Estimated by a model fitted to DFT

crystal, theory, remark, result
Pnma GeS(001) on P2/c InTaO4(010), ML-r2SCAN+rVV10, -, ideal work of separation (W_sep) 0.48 J m-2
I4/mmm In(001) on Cmc21 Bi2SiO5(100), ML-r2SCAN+rVV10, this method failed a lab check: work of separation, ideal work of separation (W_sep) 0.89 J m-2
hexagonal Ru7B3(10-10)/rhombohedral NaScO2(10-14) interface, ML-r2SCAN+rVV10, this method failed a lab check: work of separation, ideal work of separation (W_sep) 1.15 J m-2
tetragonal Ti5Te4(100)/CsCl-type TmTl(110) interface, ML-r2SCAN+rVV10, -, ideal work of separation (W_sep) 1.15 J m-2
orthorhombic SrGd2O4(001)/orthorhombic ScAlN2(110) [wurtzite (10-10)] interface, ML-r2SCAN+rVV10, -, ideal work of separation (W_sep) 1.69 J m-2
Cmce CoGe2(111) on Fm-3m Rh(100), ML-r2SCAN+rVV10, -, ideal work of separation (W_sep) 4.48 J m-2
tetragonal TaMoN(001)/hexagonal nickel antimonide (10-10) interface, ML-r2SCAN+rVV10, -, ideal work of separation (W_sep) 1.27 J m-2
I4/m Ti5Se4(100) on Pm-3m SmRh(110), ML-r2SCAN+rVV10, -, ideal work of separation (W_sep) 1.8 J m-2
Fd-3m ZrW2(110) on P-43m Cu3NbSe4(110), ML-r2SCAN+rVV10, this method failed a lab check: work of separation, ideal work of separation (W_sep) 2.97 J m-2
rock-salt protactinium nitride (100)/D022 NbGa3(001) interface, ML-r2SCAN+rVV10, -, ideal work of separation (W_sep) 2.36 J m-2
Im-3m V(110) on P-62m Pd2Si(10-10), ML-r2SCAN+rVV10, -, ideal work of separation (W_sep) 4.42 J m-2
cubic platinum diphosphide (110)/perovskite neodymium scandate (100) interface, ML-r2SCAN+rVV10, -, ideal work of separation (W_sep) 1.45 J m-2
cubic NiMnSb(100)/zinc-blende aluminum antimonide (100) interface, ML-r2SCAN+rVV10, this method failed a lab check: work of separation, ideal work of separation (W_sep) 2.14 J m-2
cubic calcium(100)/fcc copper(110) interface, ML-r2SCAN+rVV10, -, ideal work of separation (W_sep) 2.26 J m-2
MAX-phase Ti2GaN(0001)/tetragonal CoGa3(111) interface, ML-r2SCAN+rVV10, -, ideal work of separation (W_sep) 4.05 J m-2
hexagonal zirconium(10-11)/cubic titanium carbide (100) interface, ML-r2SCAN+rVV10, -, ideal work of separation (W_sep) 3.74 J m-2
tetragonal niobium tetratelluride (100)/cubic scandium trialuminide (110) interface, ML-r2SCAN+rVV10, -, ideal work of separation (W_sep) 1.38 J m-2
cubic lanthanum monosulfide (100)/trigonal calcium magnesium nitride (0001) interface, ML-r2SCAN+rVV10, this method failed a lab check: work of separation, ideal work of separation (W_sep) 0.86 J m-2
hexagonal LaZn5(10-10)/rhombohedral antimony(01-15) interface, ML-r2SCAN+rVV10, -, ideal work of separation (W_sep) 1.61 J m-2
Pm-3m YPt3(100) on Fm-3m KH(100), ML-r2SCAN+rVV10, this method failed a lab check: work of separation, ideal work of separation (W_sep) 1.73 J m-2
Pbcn Mo2C(010) on P212121 BaSiO3(001), ML-r2SCAN+rVV10, this method failed a lab check: work of separation, ideal work of separation (W_sep) 1.1 J m-2
calcium(111) on an yttrium disilicate (110) substrate, ML-r2SCAN+rVV10, this method failed a lab check: a work of adhesion's change between two substrates, separation work 1.16 J m-2
P4/mcc TaTe4(110) on R-3m CdCl2(0001), ML-r2SCAN+rVV10, this method failed a lab check: work of separation, ideal work of separation (W_sep) 0.18 J m-2
cubic titanium nitride (100)/cubic rubidium sulfide (111) interface, ML-r2SCAN+rVV10, this method failed a lab check: work of separation, ideal work of separation (W_sep) 0.28 J m-2